| Crystal | Symmetry | System | Method | Defect formation enthalpy ΔH_f [eV] |
|---|---|---|---|---|
| Li₂FeSbO₆ | I4₁md | neutral O vacancy defect, in the oxygen-rich limit | ML-r²SCAN | 0.59 |
| Al4TiO8 | C2/m | neutral O vacancy, O-rich | ML-HSE | 5.77 |
| ThNi₂Si₂ (thorium nickel silicide) | P4̄m2 | neutral Ni vacancy defect, in the nickel-rich limit | ML-r²SCAN | 1.59 |
| ordered In₀.₇₅Ga₁.₂₅O₃ | Ia3̄d | neutral O vacancy defect, in the oxygen-rich limit | ML-r²SCAN | 4.26 |
| Mo₈O₁₁S₁₄ | P3̄ | neutral Mo vacancy defect, in the molybdenum-rich limit | ML-r2SCAN+rVV10 | 5.94 |
| Mo4Ga20Te | I4/m | neutral Te vacancy, Te-rich | ML-r²SCAN | 1.81 |
| Ca2CoPtN | P4/mmm | neutral N vacancy, N-rich | ML-r²SCAN | 3.36 |
| Sc₄CdHgSe₈ (scandium cadmium mercury selenide) | Imma | neutral Se vacancy defect, in the selenium-rich limit | ML-r2SCAN+rVV10 | 1.69 |
| Pb₄Ni₂O (lead nickel oxide) | Fd3̄m | neutral Ni vacancy defect, in the nickel-rich limit | ML-r²SCAN | 0.24 |
| Cu-Mn-Ga compound Cu₂MnGa | P4/mmm | neutral Cu vacancy defect, in the copper-rich limit | ML-r²SCAN | 0.72 |
| NiZr(BO3)2 | R-3 | neutral O vacancy, O-rich | ML-r2SCAN+U | 6.84 |
| V-Rh-Al compound VRh₂Al₇ | P4/mnc | neutral vanadium vacancy defect, in the vanadium-rich limit | ML-r²SCAN | 1.55 |